Estimated by a model fitted to DFT

We ran ML-r2SCAN+rVV10 on GeO2(101) (rutile type) with a Cd(0001) overlayer (remark: this method failed a lab check: a work of adhesion's change between two substrates) and found that its work of separation is 0.8 J/m².
We ran ML-r2SCAN+rVV10 on AlTi4N3(0001) on top of Ti5Al2C3(0001) and found that its work of separation is 4.84 J/m².
We ran ML-r2SCAN+rVV10 on ZrN(100) on top of RuTe2(100) (remark: this method failed a lab check: work of separation) and found that its work of separation is 1.74 J/m².
We ran ML-r2SCAN+rVV10 on PdHg(110) on top of YCu5(11-21) and found that its work of separation is 2.6 J/m².
When Fe2B(001) on top of TiSi2(010) (Cmcm) is calculated with ML-r2SCAN+rVV10, the work of separation is 4.95 J/m².
We ran ML-r2SCAN+rVV10 on MoP(10-10) on top of Nb3S4(11-20) and found that its work of separation is 1.05 J/m².
When Ni3Si(100) on top of SnO(001) is calculated with ML-r2SCAN+rVV10 (remark: this method failed a lab check: work of separation), the work of separation is 2.1 J/m².
When Ni(110) on top of Au(110) is calculated with ML-r2SCAN+rVV10, the work of separation is 3.16 J/m².
We ran ML-r2SCAN+rVV10 on YbIn(111) on top of NbSe2(0001) and found that its work of separation is 1.59 J/m².
When Nb3Te(111) on top of In(101) is calculated with ML-r2SCAN+rVV10, the work of separation is 2.5 J/m².
We ran ML-r2SCAN+rVV10 on Ag(100) on top of ZnSnAs2(100) (remark: this method failed a lab check: work of separation) and found that its work of separation is 1.26 J/m².
When YPd3(110) on top of NbTe4(100) is calculated with ML-r2SCAN+rVV10, the work of separation is 1.77 J/m².
When Ti2InN(0001) on top of Ta2Si(101) is calculated with ML-r2SCAN+rVV10, the work of separation is 4.25 J/m².
When YbSi2(10-11) on top of Sb2Te3(0001) is calculated with ML-r2SCAN+rVV10 (remark: this method failed a lab check: work of separation), the work of separation is 0.61 J/m².
When TaS2(0001) on top of ZnO(0001)B is calculated with ML-r2SCAN+rVV10 (remark: this method failed a lab check: work of separation), the work of separation is 0.77 J/m².
We ran ML-r2SCAN+rVV10 on PbClF(001) on top of RbLaSe2(10-14) and found that its work of separation is 0.38 J/m².
When YScO3(001) on top of InGaSb2(100) [zincblende (110)] is calculated with ML-r2SCAN+rVV10, the work of separation is 0.76 J/m².
We ran ML-r2SCAN+rVV10 on Sn(110) on top of AlB2-type YSi2(11-20) and found that its work of separation is 1.13 J/m².
When ZnO(0001)B on top of InVO4(010) is calculated with ML-r2SCAN+rVV10, the work of separation is 1.88 J/m².
When P63/mmc Mo2GaC(0001) on Pm-3m LaPd3(111) is calculated with ML-r2SCAN+rVV10, the work of separation is 3.68 J/m².
We ran ML-r2SCAN+rVV10 on In(101) on top of Pt3Te4(0001) and found that its work of separation is 0.67 J/m².
We ran ML-r2SCAN+rVV10 on Na(110) on top of MoC(11-20) and found that its work of separation is 1.46 J/m².
We ran ML-r2SCAN+rVV10 on Mo3Ga(100) on top of VH2(111) and found that its work of separation is 3.17 J/m².
We ran ML-r2SCAN+rVV10 on HfH2(101) on top of Mg2GeO4(110) (remark: this method failed a lab check: work of separation) and found that its work of separation is 2.03 J/m².